Learned estimates of DFT results for real and hypothetical materials (not simulated directly).

[ML-r²SCAN+rVV10] amorphous TiO2-BaO (molar ratio 64:36) (remark: a learned potential made the glass): elastic modulus = 71 GPa
[ML-r²SCAN+rVV10] amorphous SiO2-doped ZrO2 (16 mol% SiO2) (remark: a learned potential made the glass): elastic modulus = 127 GPa
[ML-r²SCAN+rVV10] amorphous Se67Sb30Ag3 (remark: a learned potential made the glass): elastic modulus = 20 GPa
[ML-r²SCAN+rVV10] amorphous C34N39Si27 (mass density 3.079 g cm⁻³) (remark: a learned potential made the glass): elastic modulus = 306 GPa
[ML-r²SCAN+rVV10] amorphous Ge37Te36Sb27 (remark: a learned potential made the glass): elastic modulus = 32 GPa
[ML-r²SCAN+rVV10] amorphous C46H26As20N8 (mass density 2.179 g cm⁻³) (remark: a learned potential made the glass): elastic modulus = 123 GPa
[ML-r²SCAN+rVV10] amorphous S57Ag22Ge21 (remark: a learned potential made the glass): elastic modulus = 32 GPa
[ML-r²SCAN+rVV10] amorphous H23Sn37N25O15 at 2.425 g/cm³ (remark: a learned potential made the glass): elastic modulus = 86 GPa
[ML-r²SCAN+rVV10] amorphous Nb2O5-SiO2-TiO2 (molar ratio 53.8:32.3:13.8) (remark: a learned potential made the glass): elastic modulus = 65 GPa
[ML-r²SCAN+rVV10] amorphous Na2O-P2O5-SiO2 (molar ratio 34.9:23.8:41.3) (remark: a learned potential made the glass): elastic modulus = 42 GPa
[ML-DFT-r2SCAN] amorphous W81Zn19 (remark: a learned potential made the glass; the modulus is about 15% above a fully relaxed glass's): elastic modulus = 201 GPa
[ML-r²SCAN+rVV10] amorphous Te78La22 oxide (remark: a learned potential made the glass): elastic modulus = 44 GPa